formula; symmetry; case; method; result
Au12SbAs3; No. 161; (10-11) face; ML-RPBE; E_ads(H) from RPBE 0.07 eV
Ca3In3Al2 intermetallic; No. 63; (010) face; ML-RPBE; E_ads(C) from RPBE 2.95 eV
dilead molybdate; No. 12; (110) face; an ML model of the study of adsorption in HSE06+D4 (starting from r2SCAN's structures); CO adsorption energy (HSE06+D4) -0.22 eV
Y5PSe5; No. 12; (010) face; ML-RPBE; E_ads(C) from RPBE 3.59 eV
Ca3La2MgInSi3Pt12; No. 139; (001) face; ML-BEEF-vdW, on RPBE's structures; BEEF-vdW oxygen adsorption energy E_ads -0.45 eV
ZnSiPt; No. 11; (001) face; ML-BEEF-vdW, on RPBE's structures; BEEF-vdW oxygen adsorption energy E_ads -0.26 eV
indium aluminum nitride (InAl4N5); No. 43; (110) face; ML-BEEF-vdW, on RPBE's structures; CO adsorption energy (BEEF-vdW) -1.18 eV
Ti4AlPN2; No. 187; (0001) face; an ML model of the study of adsorption in HSE06+D4 (starting from r2SCAN's structures); adsorption energy ΔE_H calculated with HSE06+D4 -1.66 eV
calcium zinc germanide (CaZnGe); No. 62; (100) face; an ML model of the study of adsorption in HSE06 (starting from r2SCAN+D4's structures); E_ads of CO (HSE06) -0.95 eV
Tm3ScBe8Zn2Ni10; No. 229; (100) face; ML-RPBE; E_ads(H) from RPBE -0.72 eV
barium strontium platinum sulfide (BaSrPt2S6); No. 51; (201) face; an ML model of the study of adsorption in HSE06 (starting from r2SCAN's structures); hydrogen adsorption energy calculated with the HSE06 hybrid functional -0.41 eV
Zr4CoAg; P4/mmm; (112) surface; ML-RPBE; E_ads(C) from RPBE 0.47 eV